Surrogate-model predictions

crystal & theory & remark & work of separation [J/m²] \\
\hline
V (100) [Im$\bar{3}$m]/ZrPtGe (100) [Pnma] & surrogate r²SCAN+rVV10 & - & 3.77 \\
CuZn (110) bonded to rock salt-structured NaCl (001) & surrogate r²SCAN+rVV10 & this method failed a lab check: a work of adhesion's change between two substrates & 0.36 \\
DyH$_{2}$ (111) [Fm$\bar{3}$m]/NiSi$_{2}$ (110) [Fm$\bar{3}$m] & surrogate r²SCAN+rVV10 & - & 2.05 \\
TaRuSb (110) [F$\bar{4}$3m]/Ba$_{2}$NF (10$\bar{1}$4) [R$\bar{3}$m] & surrogate r²SCAN+rVV10 & - & 1.48 \\
Bi$_{2}$GeTe$_{4}$ (0001) [R$\bar{3}$m]/ZrSe$_{3}$ (001) [P2$_{1}$/m] & surrogate r²SCAN+rVV10 & - & 0.29 \\
SrIn$_{2}$O$_{4}$ (100) [Pnma]/ScCl$_{3}$ (0001) [R$\bar{3}$] & surrogate r²SCAN+rVV10 & - & 0.32 \\
Mo (110) bonded to rutile-structured OsO$_{2}$ (101) & surrogate r²SCAN+rVV10 & this method has passed no lab check, and failed one on pairs that react & 4.38 \\
Zr$_{3}$AlN (010) [Cmcm]/BaI$_{2}$ (001) [Pnma] & surrogate r²SCAN+rVV10 & this method failed a lab check: work of separation & 1.01 \\
ScNi$_{2}$ (111) [Fd$\bar{3}$m]/Ba$_{3}$P$_{2}$O$_{8}$ (0001) [R$\bar{3}$m] & surrogate r²SCAN+rVV10 & this method failed a lab check: work of separation & 1.07 \\
P63/mmc BaAgSb(10-10) on F-43m InSb(110) & surrogate r²SCAN+rVV10 & - & 0.76 \\
PrMg$_{2}$ (100) [Fd$\bar{3}$m]/CoAl (100) [Pm$\bar{3}$m] & surrogate r²SCAN+rVV10 & - & 3.79 \\
MnGa (001) [P4/mmm]/TmMg (110) [Pm$\bar{3}$m] & surrogate r²SCAN+rVV10 & - & 2.84 \\
P6/mmm ScB2(11-20) on I4/mmm TiGa3(112) & surrogate r²SCAN+rVV10 & - & 3.32 \\
Ni$_{3}$B (010) [Pnma]/Zr$_{3}$O (0001) [R$\bar{3}$c] & surrogate r²SCAN+rVV10 & - & 5.24 \\
TiTe$_{2}$ (0001) [P$\bar{3}$m1]/TaAs$_{2}$ (20$\bar{1}$) [C2/m] & surrogate r²SCAN+rVV10 & - & 0.5 \\
TaMoN (001) [P4/nmm]/CdGeAs$_{2}$ (101) [I$\bar{4}$2d] & surrogate r²SCAN+rVV10 & this method failed a lab check: work of separation & 0.64 \\
YMg (111) [Pm$\bar{3}$m]/GdAlO$_{3}$ (110) [Pnma] & surrogate r²SCAN+rVV10 & this method failed a lab check: work of separation & 2.15 \\
P42/mnm CrO2(100) on Fm-3m YP(100) & surrogate r²SCAN+rVV10 & - & 1.48 \\
SnO$_{2}$ (100) [P4$_{2}$/mnm]/CuInO$_{2}$ (01$\bar{1}$2) [R$\bar{3}$m] & surrogate r²SCAN+rVV10 & - & 1.54 \\
Mg (0001) [P6$_{3}$/mmc]/Cr$_{5}$B$_{3}$ (001) [I4/mcm] & surrogate r²SCAN+rVV10 & - & 2.86 \\
Ba(110) on ZnO(10−10) (wurtzite structure) & surrogate r²SCAN+rVV10 & this method failed a lab check: a work of adhesion's change between two substrates & 1.54 \\
NbAu$_{2}$ (10$\bar{1}$0) [P6/mmm]/NbB (001) [Cmcm] & surrogate r²SCAN+rVV10 & - & 5.18 \\
LiBr (100) [Fm$\bar{3}$m]/NaBr (110) [Fm$\bar{3}$m] & surrogate r²SCAN+rVV10 & - & 0.22 \\
FeNi$_{3}$ (110) [Pm$\bar{3}$m]/RbYS$_{2}$ (10$\bar{1}$4) [R$\bar{3}$m] & surrogate r²SCAN+rVV10 & this method failed a lab check: work of separation & 1.11 \\
Y$_{5}$Ge$_{3}$ (0001) [P6$_{3}$/mcm]/WC (10$\bar{1}$0) [P$\bar{6}$m2] & surrogate r²SCAN+rVV10 & - & 2.93 \\
Co$_{2}$MnGe (110) [Fm$\bar{3}$m]/NiMnSb (110) [F$\bar{4}$3m] & surrogate r²SCAN+rVV10 & - & 3.64 \\
GaAs (110) [F$\bar{4}$3m]/HoNiSb (110) [F$\bar{4}$3m] & surrogate r²SCAN+rVV10 & - & 1.33 \\
Al$_{3}$Sc (111) bonded to rock salt-structured CaO (001) & surrogate r²SCAN+rVV10 & this method failed a lab check: a work of adhesion's change between two substrates & 0.75 \\
Re (0001) bonded to Y-terminated aluminium diboride-structured YB$_{2}$ (11$\bar{2}$1) & surrogate r²SCAN+rVV10 & this method has passed no lab check, and failed one on pairs that react & 2.57 \\
CuAu(101) on Ca-ended CaSnO3(010) (orthorhombic perovskite structure) & surrogate r²SCAN+rVV10 & this method failed a lab check: a work of adhesion's change between two substrates & 0.93 \\
CdS (0001)A [P6$_{3}$mc]/LiI (111) [Fm$\bar{3}$m] & surrogate r²SCAN+rVV10 & - & 0.87 \\
LiTa$_{3}$O$_{8}$ (110) [C2/c]/Cu$_{2}$SiS$_{3}$ (010) [Cc] & surrogate r²SCAN+rVV10 & - & 0.61 \\